A fitted model's guesses for possibly hypothetical materials:

[ML-r2SCAN with HSE06 band edges] O₂ScSeY in P2₁/m, Mn-on-Sc substitution (Mn(Sc)) (remark: further charges may be stable): transition level above valence band (0/-1) = 1.18 eV
[ML-DD-RSH-CAM] ordered Sb₂Te₀.₅Se₂.₅ in P2/m, Te self-interstitial (Teᵢ) (remark: further charges may be stable): transition level above valence band (0/-1) = 0.43 eV
[ML-r2SCAN+rVV10 with HSE06 band edges] ThH2S in Pmmn, S on Th's site (remark: further charges may be stable): transition level above valence band (0/-1) = 1.55 eV
[ML-r2SCAN+rVV10 with HSE06 band edges] CdAs2 in I4122, Sn on As's site (remark: further charges may be stable): transition level above valence band (0/-1) = 0.24 eV